Estimates, from a fitted model

Columns: ML-estimated band gap [eV]; ML-estimated characteristic Debye temperature [K]; ML-estimated Vickers hardness [GPa]; ML-estimated dielectric constant; ML-estimated rigidity [GPa]
rhombohedral Au0.6Cu0.4CrS2 (R-3m, rhombohedral) 1.45, 233, 3.3, 12, 32.3
Ag2HgGeS4 1.82, 204, 1.6, 12, 17.0
HfLi2O2 1.58, 507, 7.3, 12, 89
Ho3Ga2Ag3S9 2.53, 248, 2.8, 13, 26.3
K0.6Ag0.4F 4.27, 262, 0.71, 7.6, 15.9
K2S0.75Se0.25 2.05, 233, 0.46, 5.9, 9.9
Cs0.42Rb0.58SnI3 1.45, 116, 0.47, 24, 7.1
Zn0.98Cd0.02Hg3S2Cl4 2.57, 146, 0.66, 12, 10.5
tetragonal SrAg2GeO4 (I-42m, tetragonal) 2.10, 251, 3.7, 11, 23.2
Sr2SiGeO6 5.03, 549, 10, 12, 75
Zn0.05Hg0.95S 1.33, 151, 0.8, 20, 14.6
tetragonal CdCoSeF (P4/nmm, tetragonal) 1.34, 219, 2.4, 17, 25.9
LiHoTe2 1.83, 200, 1.5, 18, 21.4
Si0.15In0.85Te 0.65, 152, 1.4, 24, 12.8
Rb6In4Co9Ge2Se14 0.78, 187, 2.4, 11, 15.7
Cs2AgScI6 2.67, 116, 1.0, 9, 7.9
Sc0.8Yb0.2H6N2Cl3 3.71, 281, 1.2, 5.7, 9.5
Bi2Sc0.06Ga3.94O9 2.83, 388, 6.7, 16, 54
Mg2Ge0.5Si0.5 0.75, 521, 5.2, 21, 47.4
Er0.46Bi0.54VO4 2.61, 350, 5.3, 24, 42.7
tetragonal FeCd2AgO4 (I-42m, tetragonal) 1.71, 257, 3.8, 12, 25.5
HCAsO 3.15, 210, 2.1, 5.6, 6.5
KH0.6F0.4 5.61, 315, 0.72, 6.5, 12.8
NdAgSe2 1.65, 210, 1.4, 18, 24.3